Surrogate-model predictions

Q: What does surrogate r²SCAN+rVV10 give for an Ag(111)/NbAs(101) junction?
A: The W_sep is 1.88 J/m².

Q: What does surrogate r²SCAN+rVV10 give for a BaCu2O2(100)/trigonal GeO2(10-10) junction?
A: The W_sep is 1.61 J/m².

Q: What does surrogate r²SCAN+rVV10 give for a NbAs(001)/TaNi2(001) junction?
A: The W_sep is 4.36 J/m².

Task: estimate the surrogate r²SCAN+rVV10 result for a MnAl(001)/TiPtGe(100) junction (remark: this method failed a lab check: work of separation).
Answer: W_sep 3.22 J/m²

Task: estimate the surrogate r²SCAN+rVV10 result for a BP(111)B/SrMg2N2(0001) junction.
Answer: W_sep 2.86 J/m²

Q: What does surrogate r²SCAN+rVV10 give for a Nb2Se(100)/MgAu(110) junction?
A: The W_sep is 1.55 J/m².

Task: estimate the surrogate r²SCAN+rVV10 result for a ZrB2(10-11)/LuPd(100) junction.
Answer: W_sep 2.97 J/m²

Q: What does surrogate r²SCAN+rVV10 give for a Pt3Si(110)/TiAl(101) junction?
A: The W_sep is 4.59 J/m².

Q: What does surrogate r²SCAN+rVV10 give for a NbRu(111)/Nb2Se(100) junction?
A: The W_sep is 2.95 J/m².

Q: What does surrogate r²SCAN+rVV10 give for a NbIr3(100)/Si3Ge(110) [diamond structure (100)] junction (remark: this method failed a lab check: work of separation)?
A: The W_sep is 4.55 J/m².

Task: estimate the surrogate r²SCAN+rVV10 result for a KO(111)/AlInN2(010) [wurtzite (10-10)] junction.
Answer: W_sep 0.61 J/m²

Q: What does surrogate r²SCAN+rVV10 give for I4/mmm Sr3Ti2O7(001) on Pm-3m ScF3(110)?
A: The W_sep is 0.96 J/m².

Q: What does surrogate r²SCAN+rVV10 give for an Ac(100)/FeAl3Si2(001) junction?
A: The W_sep is 2.42 J/m².

Task: estimate the surrogate r²SCAN+rVV10 result for a TiO2(100) (P42/mnm)/NaBr(100) junction.
Answer: W_sep 0.2 J/m²

Q: What does surrogate r²SCAN+rVV10 give for an Os(0001)/HfSe3(001) junction (remark: this method failed a lab check: work of separation)?
A: The W_sep is 1.42 J/m².

Task: estimate the surrogate r²SCAN+rVV10 result for a Ca3SiO(110)/trigonal Pr2O3(0001) junction.
Answer: W_sep 0.96 J/m²

Q: What does surrogate r²SCAN+rVV10 give for a FeAl3Si2(001)/LiBr(100) junction (remark: this method failed a lab check: work of separation)?
A: The W_sep is 0.37 J/m².

Q: What does surrogate r²SCAN+rVV10 give for I41md NbP(001) on R3m NiS(11-20)?
A: The W_sep is 3.22 J/m².

Q: What does surrogate r²SCAN+rVV10 give for a CoSi2(111)/ZrSe2(0001) junction (remark: this method failed a lab check: work of separation)?
A: The W_sep is 0.61 J/m².

Task: estimate the surrogate r²SCAN+rVV10 result for an YRh2(111)/Li2Te(111) junction (remark: this method failed a lab check: work of separation).
Answer: W_sep 1.47 J/m²

Task: estimate the surrogate r²SCAN+rVV10 result for Au(001) on Ta-ended Ta2N(10−11) (ε-Fe2N structure) (remark: this method has passed no lab check, and failed one on pairs that react).
Answer: W_sep 4.18 J/m²

Q: What does surrogate r²SCAN+rVV10 give for a GdGaO3(100)/TlF(100) junction?
A: The W_sep is 0.53 J/m².

Q: What does surrogate r²SCAN+rVV10 give for a SrPd5(0001)/Mo2B(211) junction?
A: The W_sep is 4.34 J/m².

Task: estimate the surrogate r²SCAN+rVV10 result for a Ta2Ni(110)/Ni3C(01-12) junction.
Answer: W_sep 5.81 J/m²

Q: What does surrogate r²SCAN+rVV10 give for a Li(110)/V3Si(100) junction?
A: The W_sep is 2.07 J/m².

Task: estimate the surrogate r²SCAN+rVV10 result for a CoGa3(001)/Ag(100) junction.
Answer: W_sep 2.14 J/m²

Q: What does surrogate r²SCAN+rVV10 give for P4/mmm CoPt(101) on Fm-3m Au(111)?
A: The W_sep is 2.71 J/m².

Task: estimate the surrogate r²SCAN+rVV10 result for a ScNi2(100)/HfMo2(100) junction.
Answer: W_sep 4.39 J/m²

Q: What does surrogate r²SCAN+rVV10 give for a RbBr(110)/SiC2N4(100) junction?
A: The W_sep is 0.44 J/m².

Task: estimate the surrogate r²SCAN+rVV10 result for P4/mmm CoPt(001) on C2/m Ni3Sn4(100).
Answer: W_sep 3.33 J/m²

Q: What does surrogate r²SCAN+rVV10 give for an Ac(111)/IrGe4(0001) junction?
A: The W_sep is 2.57 J/m².

Task: estimate the surrogate r²SCAN+rVV10 result for a RuAl(100)/TaRu(111) junction.
Answer: W_sep 6.41 J/m²